Y₆PdSc₅ (space group C2/m) | ML-DFT-r2SCAN | real part of the dielectric constant at a wavelength of 633 nm -3.2
Ca₂ZrO₃ (space group Immm) | ML-DFT-r2SCAN | real part of the dielectric constant at a wavelength of 633 nm -1.6
ordered FeSi₀.₅Sn₁.₅ (space group Cmmm) | ML-DFT-r2SCAN | real part of the dielectric constant at a wavelength of 633 nm 0.8
Sc₂CoAgC (space group P4/mmm) | ML-DFT-r2SCAN | real part of the dielectric constant at a wavelength of 633 nm 3.8
Ti₃Pt₂Cu (space group P4/mmm) | ML-DFT-r2SCAN | real part of the dielectric constant at a wavelength of 633 nm -4.8
HfMnCr₂Se₆ (space group Pm) | ML-DFT-r2SCAN | real part of the dielectric constant at a wavelength of 633 nm 9.0
ZrAuZnGa (space group Pmmm) | ML-DFT-r2SCAN | real part of the dielectric constant at a wavelength of 633 nm 2.2
Fe5Rh4Ta (space group P4/mmm) | ML-DFT-r2SCAN | real part of the dielectric constant at a wavelength of 633 nm 4.0
ScGa₅ (space group I4/mmm) | ML-DFT-r2SCAN | real part of the dielectric constant at a wavelength of 633 nm -22.0
MgZrTi₂Ga₂ (space group P-3m1) | ML-DFT-r2SCAN | real part of the dielectric constant at a wavelength of 633 nm 3.9
SrAg₂Si₂ (space group P4/nmm) | ML-DFT-r2SCAN | real part of the dielectric constant at a wavelength of 633 nm -8.4
Mg₁₂Sn₆Al (space group R-3) | ML-DFT-r2SCAN | real part of the dielectric constant at a wavelength of 633 nm 2.3
Mg3Sc4Re2Si6Os4Au2 (space group P4mm) | ML-DFT-r2SCAN | real part of the dielectric constant at a wavelength of 633 nm 9.0
YCdCu2Ge2 (space group P-3m1) | ML-DFT-r2SCAN | real part of the dielectric constant at a wavelength of 633 nm 1.5
MnNi2Co3 (space group P4/mmm) | ML-DFT-r2SCAN | real part of the dielectric constant at a wavelength of 633 nm -6.3
Gd₂ZrN₃ (space group P-3m1) | ML-DFT-r2SCAN | real part of the dielectric constant at a wavelength of 633 nm 0.9
AlRh4Mg8 (space group I4/mmm) | ML-DFT-r2SCAN | real part of the dielectric constant at a wavelength of 633 nm -3.9
Sr₂CuAl (space group P4/mmm) | ML-DFT-r2SCAN | real part of the dielectric constant at a wavelength of 633 nm -4.0
CaPd₆SiP₃ (space group P-6m2) | ML-DFT-r2SCAN | real part of the dielectric constant at a wavelength of 633 nm -3.8
Eu₂P₄PdGa₃ (space group P-4m2) | ML-DFT-r2SCAN | real part of the dielectric constant at a wavelength of 633 nm 7.9
Y₄SnAsTe₂ (space group P2/m) | ML-r²SCAN+rVV10 | real part of the dielectric constant at a wavelength of 633 nm 6.7
AuNiCuIn (space group F-43m) | ML-DFT-r2SCAN | real part of the dielectric constant at a wavelength of 633 nm -4.5
Pa₆Mn₂Cr₃IrPt₂ (space group P4/mmm) | ML-DFT-r2SCAN | real part of the dielectric constant at a wavelength of 633 nm -1.3
Pt3Se (space group P4/mnc) | ML-DFT-r2SCAN | real part of the dielectric constant at a wavelength of 633 nm 4.1